- TiZrSi2 [Pmn21, no. 31]: ML-r2SCAN plasma frequency 2.48 eV
- a-Ga2O3-Y2O3 (molar ratio 90:10): ML-HSE06 (remark: a learned potential made the glass) predicted gap with tail states 4.21 eV
- zinc diphosphide [P43212, no. 96], S-for-P substitution: ML-HSE06 (remark: further charges may be stable) transition level above valence band (+1/0) 1.57 eV
- Be2Ge9S20 [I-42m, no. 121], temperature: 300: ML-r2SCAN mean lattice thermal conductivity with one isotope of each element at 300 K by the Boltzmann equation in r2SCAN 2.39 W/(m K)
- AuZn(100)/Gd3BiO3(20-1) contact: ML-r2SCAN+rVV10 with HSE06 band edges (remark: this method failed a lab check; 4f levels left out) electron barrier 0.92 eV
- Sn2RhSi [Cmcm, no. 63]: ML-r2SCAN predicted band gap 0.00 eV
- amorphous SiO2–HfO2 dielectric stack incorporating a layer of Sr–Al–O with cation fractions of 75% Sr and 25% Al: ML-r2SCAN (remark: a learned potential made the glass; this method failed a lab check; the HfO2 is largely crystalline) threshold shift -0.889 V
- C16H28Co2As2O22P4 [P-1]: ML-r2SCAN+rVV10 mean electron mass 12.1 electron masses
- Pd(111) on Nb-ended NbB2(0001) (aluminium diboride structure): ML-r2SCAN+rVV10 (remark: this method failed a lab check) work of separation 5.49 J/m²
- amorphous B63Si20Al17 oxynitride with 34% N: ML-r2SCAN (remark: a learned potential made the glass) static dielectric constant 4.96
- RuS2C2N2 [P21, no. 4]: ML-r2SCAN mean electron mass 2.53 electron masses
- scheelite hafnium germanate: ML-r2SCAN, without spin-orbit coupling, averaged at 300 K, over all directions mean hole mass 3.5 mₑ
- Al0.9375Ga0.0625Sb/In0.9375Ga0.0625As on GaSb(001): ML-HSE06 + SOC (remark: this method failed a lab check) electron barrier from the first layer into the second -1.41 eV
- Ge(100)/CuZn interface: ML-r2SCAN with HSE06 band edges (remark: this method failed a lab check) electron barrier 0.58 eV
- Ta2NiSe5 [Cmcm]: ML-HSE06 predicted band gap 0.00 eV
- Pt2PbSi (210) [Pnma, no. 62]: an ML model of the study of adsorption in HSE06 (starting from r2SCAN+rVV10's structures) adsorption energy of H by HSE06 -0.40 eV
- BaAg2GeTeSe3 [Cm, no. 8]: ML-r2SCAN+rVV10 hole mass 0.39 m_e
- a-B71Nb29: ML-r2SCAN (remark: a learned potential made the glass; the modulus is about 15% above a fully relaxed glass's) Young's modulus 273 GPa
- amorphous Sb56Ge44 oxide: ML-r2SCAN (remark: a learned potential made the glass) static dielectric constant 11.2
- amorphous Zn84Na8Sn8 oxide: ML-r2SCAN (remark: a learned potential made the glass) static dielectric constant 12.3
- HfBi2TeMo6S10 [Pnma, no. 62], S antisite on the Mo site: ML-DD-RSH-CAM (remark: further charges may be stable) transition level above valence band (+1/0) 0.41 eV
- Nb2CS2/1L HfSe2 junction: ML-r2SCAN+rVV10 unrelaxed work of separation 0.28 J/m²
- Be3Zn2HgTe6 [Pmc21, no. 26], interstitial Fe: an ML model of the study of a defect (r2SCAN, against HSE06's band edges) (remark: further charges may be stable) defect's formation energy in mid-gap, under the growth that favours it 2.52 eV
- barium indium niobate [R-3, no. 148]: ML-r2SCAN electronic permittivity by r2SCAN 4.51
- bilayer NbS2Br2: ML-r2SCAN+rVV10 (remark: this method failed a lab check) work of separation 0.224 J/m²
- bilayer YCBr: ML-r2SCAN+rVV10 (remark: this method failed a lab check) work of separation 0.226 J/m²
- junction between InxAl1−xSb (x = 0.75) and InxAl1−xSb (x = 0.5) on GaSb(001): ML-HSE06 + SOC (remark: this method failed a lab check) hole barrier from the first layer into the second 0.19 eV
- a-SiO2-La2O3-Y2O3 (molar ratio 87:7.3:5.6): ML-r2SCAN (remark: a learned potential made the glass) formation energy -3.10 eV/atom
- RhSrCoH6 [F-43m, no. 216]: ML-r2SCAN mean electron mass 0.65 electron masses
- V7NbTi6S26 [P-3, no. 147]: ML-HSE06 predicted band gap 0.29 eV
- bilayer TaTe2Cl2: ML-r2SCAN+rVV10 (remark: this method failed a lab check) work of separation 0.250 J/m²
- MoB2 [P6/mmm], B and Mo on each other's sites, charge: 0: ML-r2SCAN energy to exchange two nearby atoms 6.02 eV